| crystal | space group | system | method | result |
|---|---|---|---|---|
| P2S7 | P21/c | 300 K | ML-r²SCAN+rVV10 | 90% quantile of the κ_L-weighted phonon frequency distribution 167 cm-1 |
| nickel arsenide | P-6m2 | - | ML-r²SCAN | small-sphere absorption in water over the 400–700 nm range 22 μm²/μm³ |
| FrCs3Ca4Ir4Cl24 | I-4 | - | ML-r²SCAN+rVV10 | hole effective mass in the ab plane 12 m_e |
| Ba3CdNb2O9 | P-3m1 | - | ML-r²SCAN | predicted volume deformation potential of the minimum direct band gap -0.2 eV |
| BaSr5Bi6 | Cmmm | - | ML-r²SCAN | lateral contraction ratio ν 0.27 |
| CoLu | Pm-3m | - | ML-r²SCAN | Im ε_inter at ħω = 2 eV 18 |
| Ba7MgO8 | P3m1 | neutral barium vacancy, under barium-rich conditions | ML-r²SCAN | unrelaxed defect formation energy 8 eV |
| Au2Co8Sc3LaBa | Cm | - | ML-r²SCAN | Im ε_inter at ħω = 0.75 eV 42 |